Estimated by a model fitted to DFT

Within ML-predicted r2SCAN+rVV10, a thallium(0001) coating on lanthanum phosphate (010) (remark: this method failed a lab check: a work of adhesion's change between two substrates) is found to have a work of separation of 0.39 J/m^2.

palladium(110) [Fm-3m] on top of indium bismuthide (001) [P4/nmm] was studied in ML-predicted r2SCAN+rVV10, where its work of separation equals 2.76 J/m^2.

Within ML-predicted r2SCAN+rVV10, HoTl(111) [Pm-3m] on top of osmium diphosphide (010) [Pnnm] (remark: this method failed a lab check: work of separation) is found to have a work of separation of 2.63 J/m^2.

Within ML-predicted r2SCAN+rVV10, R-3m LiPb(11-20) on Fm-3m HfB12(100) is found to have a work of separation of 1.79 J/m^2.

Within ML-predicted r2SCAN+rVV10, yttrium orthoaluminate (100) [Pnma] on top of zirconium trisulfide (001) [P21/m] is found to have a work of separation of 0.49 J/m^2.

Within ML-predicted r2SCAN+rVV10, ruthenium dioxide (100) [P42/mnm] on top of LiGa(110) [Fd-3m] is found to have a work of separation of 2.65 J/m^2.

Within ML-predicted r2SCAN+rVV10, P6/mmm LaZn5(10-10) on P4/nmm CaHBr(001) (remark: this method failed a lab check: work of separation) is found to have a work of separation of 0.37 J/m^2.

Within ML-predicted r2SCAN+rVV10, an iron(110) coating on vanadium disilicide (0001) (remark: this method has passed no lab check, and failed one on pairs that react) is found to have a work of separation of 4.75 J/m^2.